Calculated results with some random noise added

Within approximate r2SCAN, the -6 state of Mg_Hf bound to a nearest-neighbour Hf vacancy in monoclinic HfO2 (remark: The guest and the vacancy have formal charges of one sign, so they may repel, and be kept together only by the definition) is found to have a hopping barrier for long-range diffusion (along [0 0 1]) of 2.44 eV.

The Mg_Si-O_C complex in 4H-SiC was studied in approximate HSE06, where its 0/-1 level relative to the VBM equals 2.91 eV.

Within approximate HSE06, vanadium at an interstitial site in Si-I is found to have a transition level ε(1+/0) measured from the VBM of 0.95 eV.

Within approximate HSE06, an interstitial Cu atom with one C atom in place of a host Si atom as its nearest neighbour in α-quartz SiO2 (remark: the host may rearrange around C_Si–Cu_i(-1); C_Si–Cu_i(-2) can rearrange into a lower defect; the host may rearrange around C_Si–Cu_i(-2); some electrons of C_Si–Cu_i(-2) may be the host's own; C_Si–Cu_i can rearrange into a lower defect) is found to have a -1/-2 level below the conduction band minimum of 0.25 eV.

Within approximate HSE06, the nearest-neighbour configuration of F at an interstitial site and one Hf atom in place of a host In atom in crystalline InGaZnO4, with Ga and Zn ordered in rows (remark: Hf_In–F_i(+2) can rearrange into a lower defect; the host may rearrange around Hf_In–F_i(+1); Hf_In–F_i can rearrange into a lower defect) is found to have a +2/+1 ionization level above the VBM of 0.69 eV.

Gold migration by the interstitial mechanism in ZrO2 (P21/c) (monoclinic, charge +3) was studied in approximate r2SCAN, where its activation energy for migration (within the (1 0 0) plane) equals 4.18 eV.

A Ga vacancy in wurtzite GaN was studied in approximate HSE06, where its transition level above valence band (-1/-2) equals 1.4 eV.

Within approximate r2SCAN, Ta_int in charge state +2 in Si2N2O (orthorhombic, unpaired electrons: 3) is found to have an energy barrier for diffusion (excluding formation) (along [0 0 1]) of 1.38 eV.

A vacant oxygen site beside phosphorus in place of one silicon atom in hafnon (HfSiO4) was studied in approximate HSE06, where its thermodynamic charge transition level (+1/-1) from the valence band equals 6.21 eV.

Within approximate HSE06, a vacancy on the O sublattice in the first coordination shell of the O vacancy in α-Al2O3 is found to have a ε(0/-1) referenced to the valence band edge of 6.9 eV.

Al on Hf's site next to a vacancy of O in Hf0.5Zr0.5O2 in hafnia's polar orthorhombic form, with Hf and Zr in alternate (001) planes was studied in approximate HSE06 (remark: the host may rearrange around Al_Hf(+1)), where its Fermi-level-dependent binding energy at the host's own trapped hole's level equals 0.59 eV.

The O_N substitutional defect adjacent to a single Hf atom replacing Al in wurtzite AlN (P63mc) was studied in approximate HSE06, where its binding energy of the complex formed via Hf_Al(0) + O_N(-1) → Hf_Al–O_N(-1) equals 1.55 eV.

Within approximate HSE06, migration of interstitial Pd in GeO2 (P3121) (α-quartz, charge +2) is found to have a kinetic barrier to long-range diffusion (along [0 0 1]) of 0.66 eV.

The first-neighbour pair formed by the Sn vacancy and an interstitial H atom in rutile SnO2 was studied in approximate HSE06 (remark: v_Sn–H_i can rearrange into a lower defect), where its -2/-3 thermodynamic level (from VBM) equals 1.9 eV.

The Si_B substitutional defect in the first coordination shell of one B atom in place of a host N atom in hexagonal BN was studied in approximate HSE06, where its +1/0 level, VBM-referenced equals 2.02 eV.

Within approximate HSE06, B on C's site next to interstitial C in C (Fd-3m) is found to have a E(-1/-2) − E_VBM of 4.28 eV.

Ag(i) carrying total charge +1 in orthorhombic YF3 was studied in approximate r2SCAN, where its migration barrier (along [0 1 0]) equals 0.25 eV.

Sodium on the zinc site next to interstitial hydrogen in wurtzite ZnO (P63mc) was studied in approximate HSE06 (remark: a level of Na_Zn may be missing), where its binding energy when E_F lies at mid-gap equals 1.03 eV.

Cl on O moving with a neighbouring V_O with charge +3 in Sc2O3 (Ia-3) (bixbyite) was studied in approximate HSE06, where its migration energy (in all three dimensions) equals 2.2 eV.

The +1 state of diffusing Ti interstitials in ZnTe (zinc-blende, unpaired electrons: 3) was studied in approximate r2SCAN, where its migration barrier (in all three dimensions) equals 1.06 eV.

Within approximate HSE06, a nearest-neighbor pair of a vacancy on the F site and a vacancy on the Ca site in CaF2 (Fm-3m) is found to have an energy lowering upon pairing, v_Ca(-2) + v_F(0) → v_Ca–v_F(-2) of 0.22 eV.

P at a Ge site next to a F interstitial in zinc-blende SiGe (an ordered alloy) was studied in approximate HSE06 (remark: F_i can rearrange into a lower defect), where its energy released by the reaction P_Ge(+1) + F_i(-1) → P_Ge–F_i(0) equals 0.47 eV.

Sn in place of one In atom paired with a vacant O site in bixbyite In2O3 was studied in approximate HSE06, where its charge-neutral pair binding energy equals -0.23 eV.

The Cl_S-H_i complex in bulk 2H-MoS2 was studied in approximate HSE06, where its energy released by the reaction Cl_S(0) + H_i(0) → Cl_S–H_i(0) equals 0.55 eV.